A machine-learned model estimated all of the following values to approximate the stated functional; they are not calculations or measurements. Some random noise has been added.

Entry for a manganese–carbon defect pair (Mnᵢ–Cᵢ) in Si: surrogate DFT-HSE06 binding energy (positive if they attract) (between neutral defects) = 2.24 eV.
Within the surrogate DFT-HSE06 approximation, the interstitial trapping energy (energy before capture minus energy after, neutral charge states throughout) for α-Ge containing an interstitial Mn atom attached to a cluster of one C substituted next to a vacancy takes the value 4.3 eV.
For the relaxed film-substrate work of separation of AgMg(110) deposited over S at 4.1 atoms per nm² on ditungsten boride (101) (remark: not checked against measurements), surrogate DFT-r2SCAN yields 1.4 J/m^2.
We consider C on O's site next to Sc on Si's site in α-quartz SiO2 (P3221), for which the surrogate DFT-HSE06 binding energy (positive if they attract) (between neutral defects) is 1.72 eV.
The short answer is that the surrogate DFT-r2SCAN bulk-to-interface transfer energy (dopant energy at the best interface site minus that in the semiconductor) for the Y2Au (relaxed from COD 2018284)/silicon(110) heterointerface hosting one Sb atom in place of a host Si atom (remark: an idealized interface) is about -1.34 eV.
The table lists the surrogate DFT-HSE06 pairing energy for neutral defects (positive = bound) for interstitial Fe next to interstitial Ti in diamond-cubic Ge (Fd-3m, no. 227) as 2.0 eV.
